Estimates, from a fitted model

For each compound: ML-estimated band gap [electron volts]; ML-estimated T_m [K]; ML-estimated formation energy [eV per atom]; ML-estimated volume per atom [Å³]
barium hafnium arsenide Ba₄HfAs₄ is 0.87 1766 -1.27 34.0
indium gallium selenide InGaSe₃ is 2.12 1125 -0.73 26.5
K2Si2Se6Zn is 2.89 966 -0.97 27.4
GaH₂O₅P is 6.57 979 -2.01 9.29
orthorhombic La₀.₉₄Ti₁.₀₆O₂.₂₈N₀.₆₆ (Imma, #74) is 2.12 2254 -3.15 12.37
beryllium tin nitride BeSnN₂ is 2.64 1764 -0.50 10.78
copper iron oxide Cu₀.₀₉Fe₂.₉₁O₄ is 1.54 1627 -1.66 10.25
Li₃.₈Ga₁.₂TeO₆ is 4.51 1258 -2.06 10.46
Te₀.₂Se₀.₈ is 1.44 566 -0.01 27.8
Cr₂Si₂GeO₈ is 2.87 1630 -2.53 11.45
KSbO₂ is 2.88 939 -1.68 19.14
strontium zinc chromium oxide Sr₂ZnCrO₆ is 1.72 1545 -2.44 12.35
TbHSeO5 is 4.83 1092 -1.97 12.21
Ca₄Sb₂.₄As₀.₆ is 0.90 1704 -1.15 29.3
Li2PtC4Cl2N4 is 3.70 553 -0.31 17.43
thallium zinc telluride Tl₂Zn₃Te₄ is 1.39 1049 -0.45 29.3
sodium potassium tin telluride NaK₃Sn₃Te₈ is 1.16 803 -0.64 35.9
Ta₂Rb₃AsSe₁₁ is 1.53 930 -0.80 29.1
K2TiO3 is 4.21 1293 -2.69 16.61
gallium cobalt tin selenide Ga₀.₈Co₃.₂SnSe₇ is 0.52 1188 -0.48 20.6
rubidium samarium magnesium selenide RbSmMgSe₃ is 2.75 1479 -1.80 29.8
indium tin sulfide In₀.₀₄Sn₀.₉₆S is 1.09 1062 -0.51 24.7
yttrium erbium sulfide Y₁₁Er₄S₂₂ is 2.35 1833 -2.37 23.0
rubidium silver telluride RbAg₅Te₃ is 0.61 1039 -0.34 26.7